# Learned estimates of DFT results for materials that may not exist

According to ML-r2SCAN, Bi$_{5}$O$_{7}$Br (Cmce) (remark: without LO-TO splitting) has a highest-frequency Γ mode without LO–TO splitting of 663 cm-1.
At the ML-r²SCAN with HSE06 band edges level, PtBi/InP(100) (remark: this method failed a lab check) shows a Φ$_{Bn}$ of 0.4 eV.
According to ML-r²SCAN+rVV10, amorphous In–As–Se–S (23 at.% In, 4 at.% As, 23 at.% Se and 50 at.% S) (remark: a learned potential made the glass) has an energy of formation from the elements of -0.3 eV/atom.
At the ML-r²SCAN+rVV10 level, amorphous Se85Zr15 oxide (remark: a learned potential made the glass) shows a Young's modulus of 43 GPa.